Neural-network predictions for real and hypothetical materials (not calculations).

[ML-DFT-r2SCAN] triclinic Dy2CaGe4O12 in P-1, #2: hole density of states mass = 7.8 m_e
[ML-r2SCAN+rVV10] WMnFe3Ge in Amm2: cohesive energy = 5.08 eV/atom
[ML-DFT-r2SCAN] tetragonal yttrium silver sulfide (Y5AgS8) in I-4, #82, 300 K: median free path (heat carriers) = 5.3 nm
[ML-DFT-r2SCAN] Mn9Cu3Ni7Ir6Rh3 in F-43m: rms Fermi velocity = 2.28 ×10⁵ m/s
[ML-r2SCAN + SOC] SrThF6 in P1: valence spin splitting coefficient α = 0.1041 eV Å
[ML-r2SCAN + SOC] hexagonal indium actinium selenide (InAc3Se4) in P63mc, #186: r2SCAN gap with the coupling = 0.81 eV
[ML-DFT-r2SCAN] monoclinic HDyMo2O8 in P2/c, #13, 300 K: median speed (heat carriers) = 2.10 km/s
[ML-DFT-r2SCAN] tetragonal Sc-Zn-In compound ScZnIn5 in P4/mmm, #123: universal anisotropy index = 1.44
[ML-DFT-r2SCAN] Pr2Mo5 in C2/c: resistivity times mean free path = 18.5 ×10⁻¹⁶ Ω m²
[ML-DFT-HSE06] orthorhombic ZrTa2In2Ni4SO13 in C222, #21: predicted band gap with spin-orbit coupling = 3.25 eV
[ML-r2SCAN+rVV10] rhombohedral KErS2(10-14) on a rock-salt MgO(100) substrate: shortest distance across = 2.43 Å
[ML-r2SCAN+rVV10] monoclinic Sb2Te in C2/m, #12: wavelength (dip in reflectance) = 621 nm